# ML estimates (not simulated directly)

When SrZr₂Cu₂ in I4/mmm is calculated with ML-r2SCAN, the predicted band-gap energy is 0.0 eV.

We ran ML-r2SCAN on DySc2Ru2Ir in P4/mmm and found that its modulus of rigidity is 65 GPa.

When BiTl₂O₃F₃ in P1̄ is calculated with ML-r2SCAN, the K0 is 93 GPa.

We ran an ML model of a dielectric-dependent hybrid with spin–orbit coupling on a β-Al₀.₅In₀.₂₅Ga₁.₂₅O₃/β-(AlₓGa₁₋ₓ)₂O₃ (x = 0.375) heterostructure grown on β-AlIn₀.₅Ga₀.₅O₃(010) (remark: this method failed a lab check) and found that its VBM of β-Al₀.₅In₀.₂₅Ga₁.₂₅O₃ relative to β-Al₀.₇₅Ga₁.₂₅O₃ is 0.1 eV.

We ran ML-r2SCAN+rVV10 on BaSr₃Mg₄Cd₄F₂₄ in P3̄1c and found that its hole effective mass mp* is 17 m_0.

We ran an ML model of the study of adsorption in HSE06+D4 (starting from r2SCAN's structures) on a (022̄1)-oriented C₂Sb₂S₅ surface in P3̄m1 and found that its adsorption energy of hydrogen from HSE06 with the D4 dispersion correction is 0.3 eV.

When amorphous As₁₂Sb₉Se₆₃Si₅Te₁₁ is calculated with an ML model of a learned potential, the mass per unit volume is 4.5 g cm⁻³.

When SrGa₂O₄ in P6₃ is calculated with ML-r2SCANh, the static dielectric constant κ is 11.

We ran ML-r2SCAN+rVV10 on a Pt₃Sn(111)/CaO(001) stack (remark: this method failed a lab check) and found that its separation work is 1.1 J/m^2.

When the (100) surface of KAlTe3 in P21/c is calculated with ML-RPBE, the ΔE_H (RPBE) is 1.1 eV.

We ran ML-r2SCAN+D3 on amorphous Si15Ge3S82 (remark: a learned potential made the glass) and found that its predicted band gap excluding tail states is 2.6 eV.

When KAcTe₂ in R3̄m (temperature: 300) is calculated with ML-r2SCAN+rVV10, the mean κ_lat at room temperature with no phonon–isotope scattering (r2SCAN phonon BTE) is 2.6 W m⁻¹ K⁻¹.

We ran ML-r2SCAN on a (0001)-oriented V₃Sb₆P₂Ru₄W surface in R3̄m and found that its surface energy γ is 0.8 J/m^2.

We ran ML-r2SCAN+rVV10 with HSE06 band edges on a R3̄m CdCN₂(011̄2)/Pnma YAlO₃(001) heterostructure, fit 3 and found that its VBM of CdCN₂ relative to YAlO₃ is 1.3 eV.

We ran ML-r2SCAN on Ga₂AsP(110) contacted by YCu₂ and found that its energy per unit interface area is -0.8 J/m^2.

When AgIP₂O₆ in P2₁ is calculated with ML-r2SCAN+rVV10, the heat of formation is -1.6 eV/atom.

We ran ML-r2SCAN on RbMgH₃ in P1 and found that its modulus of rigidity is 17 GPa.

When O-terminated diamond(100) contacted by HfMo₂ is calculated with ML-r2SCAN, the energy per unit interface area is -4.2 J/m^2.

When amorphous Zn₀.₃₉In₀.₂₃Mg₀.₂Sn₀.₁₈O₁.₂₉₅ is calculated with ML-r2SCAN+rVV10 (remark: a learned potential made the glass), the density (d) is 5.8 g cm⁻³.

We ran ML-r2SCAN+U on BeZnAl₄O₈ in R3̄m and found that its modulus of rigidity is 122 GPa.

We ran ML-r2SCAN on a (1 1 0)-oriented LiTmSi₄ surface in P4₂nm and found that its workfunction is 3.9 eV.

We ran ML-r2SCAN on a (213̄1)-oriented HfTiZn₄Ni₉ surface in R32 and found that its workfunction is 4.5 eV.

When a (1 1 1̄)-oriented Ca₂CrTeO₆ surface in P2₁/c (from the bulk band edges) is calculated with ML-HSE06, the ionisation energy is 4.8 eV.

When a bilayer of SrPS₃ is calculated with ML-r2SCAN+rVV10 (remark: this method failed a lab check), the work of adhesion (Wad) is 0.23 J/m^2.

We ran ML-r2SCAN+rVV10 with HSE06 band edges on a P6₃mc AlN(101̄0)/P4̄m2 Ga₂AsP(001) [zincblende (100)] heterostructure and found that its VBM of AlN relative to Ga₂AsP is -2.1 eV.

When Na migration by the interstitial mechanism in Na2Ho2Al2TeO10 in P21/c (charge: 1, path: the easiest) is calculated with ML-HSE06 on a learned potential's paths, the Em is 0.2 eV.

We ran ML-HSE06 on a (112̄0)-oriented Cs₂PtC₂ surface in P3̄m1 (from the bulk band edges) and found that its ionisation energy is 2.9 eV.

We ran ML-r2SCAN with HSE06 band edges on fluorine substituting for oxygen in PbHfTi₂O₈ in C2/c (in the growth that favours it most) (remark: further charges may be stable) and found that its midgap formation energy is -0.4 eV.

When amorphous Ge₅₂Se₄₈ is calculated with ML-r2SCAN+D3 (remark: a learned potential made the glass), the per-atom formation energy is -0.1 eV/atom.

When Al₂O₃ with an Ir₃Pt overlayer is calculated with ML-r2SCAN (remark: a learned potential made the glass; this method failed a lab check), the effective gate work function φm,eff is 5.2 eV.

When N on O's site in PbPtTeO6 in P-31c is calculated with an ML model of the study of a defect (r2SCAN, against HSE06's band edges) (remark: further charges may be stable), the defect formation energy at mid-gap under the most favorable growth conditions is 3.6 eV.

When Na₂Tl₂O(BO₃)₂ in P2₁/c is calculated with ML-r2SCAN, the hole effective mass mp* is 5 m_0.